Ga2PoTeO6 (Fmmm); ML-r²SCAN+U; G: 55 GPa